Estimated by a model fitted to DFT

ML-estimated HSE06 run on θ-Al2O3 (space group C2/m), Be on Al's site next to interstitial Cr finished: fixed-charge binding energy (q = -1) = 0.52 eV
ML-estimated HSE06 run on zircon-type ZrSiO4, Fe-on-Si substitution paired with Be at a site normally held by Si at nearest-neighbour distance (remark: shallow levels aren't counted) finished: E(+1/0) − E_VBM = 0.91 eV
surrogate HSE06 run on C-type yttrium oxide, pair made of tin incorporated on the yttrium sublattice and a vanadium interstitial defect (remark: shallow levels aren't counted) finished: donor level (0/1+) above Ev = 3.54 eV
surrogate HSE06 run on zinc-blende GaSb, nearest-neighbour configuration of the Ga_Sb substitutional defect and Mg at a site normally held by Ga finished: complex binding energy for total charge -1 = 0.39 eV